These calculated values have been blurred a little, so none is exact.

We consider the HgZnS (Hg content 62.5%)/Zn$_{0.75}$Mg$_{0.25}$S$_{0.375}$Se$_{0.5625}$Te$_{0.0625}$ heterojunction (substrate: GaAs(001)), for which the approximate HSE06 + spin-orbit coupling valence band discontinuity ΔE$_{v}$ (positive if higher in Hg$_{0.625}$Zn$_{0.375}$S) is -0.24 eV.
Approximate HSE06 + spin-orbit coupling | the Hg$_{0.375}$Cd$_{0.625}$S$_{0.125}$Te$_{0.875}$/Hg$_{0.625}$Mg$_{0.375}$Se$_{0.3125}$Te$_{0.6875}$ heterojunction (substrate: CdTe(001)) | valence band discontinuity ΔE$_{v}$ (positive if higher in Hg$_{0.375}$Cd$_{0.625}$S$_{0.125}$Te$_{0.875}$) | 0.2 eV
If you need the valence band discontinuity ΔE$_{v}$ (positive if higher in Al$_{0.5}$Ga$_{0.5}$As$_{0.625}$Sb$_{0.375}$) for the Al$_{0.5}$Ga$_{0.5}$As$_{0.625}$Sb$_{0.375}$/MgS$_{0.3125}$Se$_{0.4375}$Te$_{0.25}$ heterojunction (substrate: InP(110)), approximate HSE06 + spin-orbit coupling gives 1.62 eV.
For KTaO3/Ba0.5Pb0.5TiO3 on SrTiO3(001), the valence band discontinuity ΔE$_{v}$ (positive if higher in KTaO$_{3}$) expected from approximate dielectric-dependent hybrid + spin-orbit coupling is -1.37 eV.
In approximate HSE06 + spin-orbit coupling, the valence band discontinuity ΔE$_{v}$ (positive if higher in In$_{0.0625}$Ga$_{0.9375}$P) associated with the InGaP (In content 6.25%)/AlP heterojunction (substrate: GaP(001)) is 0.89 eV.
If approximate HSE06 + spin-orbit coupling is used for the ZnSeTe (Te content 6.25%)/ZnCdS (Zn content 25%) heterojunction (substrate: ZnSe(001)), the resulting valence band discontinuity ΔE$_{v}$ (positive if higher in ZnSe$_{0.9375}$Te$_{0.0625}$) is about 0.8 eV.
Checked the approximate HSE06 + spin-orbit coupling valence band discontinuity ΔE$_{v}$ (positive if higher in CdS$_{0.375}$Se$_{0.625}$) for the CdSSe (Se content 62.5%)/Cd$_{0.6875}$Mg$_{0.3125}$S$_{0.75}$Te$_{0.25}$ heterojunction (substrate: InP(001)) and got about -0.02 eV.
As for CdS/Hg0.625Cd0.375S on InP(110), the valence band discontinuity ΔE$_{v}$ (positive if higher in CdS) with approximate HSE06 + spin-orbit coupling comes out at -0.49 eV.
At the approximate HSE06 + spin-orbit coupling level, the valence band discontinuity ΔE$_{v}$ (positive if higher in GaAs$_{0.125}$P$_{0.875}$) for the GaAsP (P content 87.5%)/AlGaP (Al content 81.25%) heterojunction (substrate: GaP(001)) is about 0.71 eV.
We report the approximate HSE06 + spin-orbit coupling valence band discontinuity ΔE$_{v}$ (positive if higher in CdSe) for the CdSe/MgSeTe (Te content 43.75%) heterojunction (substrate: ZnTe(001)) as 0.06 eV.
Based on approximate dielectric-dependent hybrid + spin-orbit coupling, the valence band discontinuity ΔE$_{v}$ (positive if higher in β-Al$_{0.5}$In$_{0.25}$Ga$_{1.25}$O$_{3}$) for the β-Al$_{0.5}$In$_{0.25}$Ga$_{1.25}$O$_{3}$/β-Al$_{1.5}$In$_{0.25}$Ga$_{0.25}$O$_{3}$ heterojunction (substrate: β-Al$_{0.5}$In$_{0.25}$Ga$_{1.25}$O$_{3}$(001)) (remark: this method failed a lab check: barrier for holes) is estimated at 0.65 eV.
As for the In$_{0.3125}$Al$_{0.6875}$As$_{0.3125}$Sb$_{0.6875}$/InGaAs (In content 68.75%) heterojunction (substrate: Al$_{0.875}$Ga$_{0.125}$Sb(001)), the valence band discontinuity ΔE$_{v}$ (positive if higher in In$_{0.3125}$Al$_{0.6875}$As$_{0.3125}$Sb$_{0.6875}$) with approximate HSE06 + spin-orbit coupling comes out at about 0.21 eV.
Based on approximate HSE06 + spin-orbit coupling, the valence band discontinuity ΔE$_{v}$ (positive if higher in In$_{0.625}$Al$_{0.375}$As$_{0.5625}$Sb$_{0.4375}$) for the In$_{0.625}$Al$_{0.375}$As$_{0.5625}$Sb$_{0.4375}$/GaSb heterojunction (substrate: GaSb(001)) is estimated at about -0.3 eV.
Question: For Sr0.5Pb0.5TiO3/CaZr0.5Ti0.5O3 on K0.5Na0.5TaO3(001), what is the valence band discontinuity ΔE$_{v}$ (positive if higher in Sr$_{0.5}$Pb$_{0.5}$TiO$_{3}$) in approximate dielectric-dependent hybrid + spin-orbit coupling? Answer: 1.35 eV.
